Surrogate-model predictions

formula & space group & case & theory & remark & transition level (-/3-) above E$_{v}$ [eV] \\
\hline
HfSiO$_{4}$ & I4$_{1}$/amd & ($\mathrm{F_{O}}$ + $\mathrm{Sn_{Si}}$) complex & ML-predicted HSE06 & shallow levels aren't counted & 6.46 \\